Machine-learning estimates (not first-principles results):

C₁₃H₁₅PO₆ (space group P1̄)
functional: ML-r2SCAN+rVV10
hole effective mass: 9.3 m_0

LuTl3(BO3)4 (space group C2/m)
functional: ML-r2SCAN
hole effective mass: 2.73 m_0

Ta₂Cu₂Ag₆Te₃Se₄ (space group Ibam)
functional: ML-r2SCAN
hole effective mass: 0.63 m_0

C38H32P2 (space group C2)
functional: ML-r2SCAN+rVV10
hole effective mass: 7.9 m_0

NaZrVO₅ (space group C2/c)
functional: ML-r2SCAN
hole effective mass: 2.64 m_0

Na₄Tl₂InSn₂Cl₁₃ (space group Pc)
functional: ML-r2SCAN+rVV10
hole effective mass: 1.85 m_0

Ba2YLaO6 (space group P21/m)
functional: ML-r2SCAN
hole effective mass: 2.79 m_0

VN₂·H₂O (space group Pna2₁)
functional: ML-r2SCAN+U+rVV10
hole effective mass: 3.13 m_0

Ba₄Sn₃O₁₀ (space group I4/mmm)
functional: ML-r2SCAN
hole effective mass: 3.5 m_0

Ba3LiSbO6 (space group R-3c)
functional: ML-r2SCAN
hole effective mass: 3.8 m_0

Cs₂CuPbCl₆ (space group I4/mmm)
functional: ML-r2SCAN+rVV10
hole effective mass: 0.63 m_0

Be₄TeO₇ (space group F4̄3m)
functional: ML-r2SCAN
hole effective mass: 2.33 m_0

C₁₄H₁₀N₂Se (space group C2/c)
functional: ML-r2SCAN+rVV10
hole effective mass: 6.1 m_0

Cs₄K₃CuSb₂As₄ (space group P1)
functional: ML-r2SCAN+rVV10
hole effective mass: 3.3 m_0

magnesium scandium sulfide (space group Pbam)
functional: ML-r2SCAN+rVV10
hole effective mass: 0.76 m_0

Zr₁₈H₂₈CoN₁₄O₂S₂ (space group P1̄)
functional: ML-r2SCAN+rVV10
hole effective mass: 6.8 m_0

SrHfN2 (space group P4/nmm)
functional: ML-r2SCAN
hole effective mass: 0.71 m_0

Cs₄HF₂Cl (space group P2/m)
functional: ML-r2SCAN+rVV10
hole effective mass: 7.7 m_0

RbBrF₂ (space group P1̄)
functional: ML-r2SCAN
hole effective mass: 5.1 m_0

Ba₂AuBi (space group Fm3̄m)
functional: ML-r2SCAN+rVV10
hole effective mass: 0.246 m_0

BaGa4O7 (space group P63/m)
functional: ML-r2SCAN
hole effective mass: 2.72 m_0

Ca₅(GaO₃)₃Cl (space group Cm)
functional: ML-r2SCAN
hole effective mass: 3.7 m_0

Rb3Ca2PoAs2O11 (space group P-1)
functional: ML-r2SCAN
hole effective mass: 13.0 m_0

GeCoO₃ (space group R3̄)
functional: ML-r2SCAN+U
hole effective mass: 9.3 m_0